A fitted model's guesses for possibly hypothetical materials:

When Al2SiO5 in P21/c is calculated with ML-r2SCAN meta-GGA, the conduction-band Fröhlich electron–phonon coupling constant is 1.70.

When Zr3TiO8 in I-42m is calculated with ML-r2SCAN meta-GGA, the conduction-band Fröhlich electron–phonon coupling constant is 4.1.

When CaSm2Bi2O7 in I4/mmm is calculated with ML-r2SCAN meta-GGA, the conduction-band Fröhlich electron–phonon coupling constant is 2.32.

We ran ML-r2SCAN meta-GGA on B3N3H2 in P21/m and found that its conduction-band Fröhlich electron–phonon coupling constant is 1.13.

When ZnSO3 in Pnma is calculated with ML-r2SCAN meta-GGA, the conduction-band Fröhlich electron–phonon coupling constant is 3.53.

When CdGa2O2S2 in C2 is calculated with ML-r2SCAN meta-GGA, the conduction-band Fröhlich electron–phonon coupling constant is 0.93.

When Ca3MgGe2O8 in P21/c is calculated with ML-r2SCAN meta-GGA, the conduction-band Fröhlich electron–phonon coupling constant is 2.47.

We ran ML-r2SCAN+rVV10 and r2SCAN on NaGaCl4 in P212121 and found that its conduction-band Fröhlich electron–phonon coupling constant is 3.7.

When SrSb2O4 in C2 is calculated with ML-r2SCAN+rVV10 and r2SCAN, the conduction-band Fröhlich electron–phonon coupling constant is 3.8.

When RbY(SO3)Cl2 in P-1 is calculated with ML-r2SCAN meta-GGA, the conduction-band Fröhlich electron–phonon coupling constant is 12.4.

When TlSmCr2O8 in Pmmm is calculated with ML-r2SCAN meta-GGA, the conduction-band Fröhlich electron–phonon coupling constant is 5.6.

We ran ML-r2SCAN+rVV10 and r2SCAN on Mg4Te8As7PSe8 in P42/m and found that its conduction-band Fröhlich electron–phonon coupling constant is 0.42.

When ZnSO4 in P3 is calculated with ML-r2SCAN meta-GGA, the conduction-band Fröhlich electron–phonon coupling constant is 2.92.

When LiZnSb in P63mc is calculated with ML-r2SCAN meta-GGA, the conduction-band Fröhlich electron–phonon coupling constant is 0.38.

We ran ML-r2SCAN meta-GGA on BaCaPF in P4/nmm and found that its conduction-band Fröhlich electron–phonon coupling constant is 2.29.

We ran ML-r2SCAN meta-GGA on V2In4Fe2C6O23 in P63/m and found that its conduction-band Fröhlich electron–phonon coupling constant is 7.0.

We ran ML-r2SCAN+U+rVV10 and r2SCAN+U on MgSe2 in P-3m1 and found that its conduction-band Fröhlich electron–phonon coupling constant is 0.62.

We ran ML-r2SCAN meta-GGA on C7HN in Pnma and found that its conduction-band Fröhlich electron–phonon coupling constant is 0.41.

We ran ML-r2SCAN+rVV10 and r2SCAN on Ga7AlP8 in F-43m and found that its conduction-band Fröhlich electron–phonon coupling constant is 0.196.

When Pr3Si2O7I3 in P21 is calculated with ML-r2SCAN meta-GGA, the conduction-band Fröhlich electron–phonon coupling constant is 5.1.

When Na5NBr2 in Immm is calculated with ML-r2SCAN meta-GGA, the conduction-band Fröhlich electron–phonon coupling constant is 2.29.

When Na3In2SbAs2 in I-42d is calculated with ML-r2SCAN+rVV10 and r2SCAN, the conduction-band Fröhlich electron–phonon coupling constant is 0.235.

We ran ML-r2SCAN meta-GGA on GeB4O7 in P2/c and found that its conduction-band Fröhlich electron–phonon coupling constant is 3.01.

When RbSbO3 in R-3 is calculated with ML-r2SCAN meta-GGA, the conduction-band Fröhlich electron–phonon coupling constant is 2.23.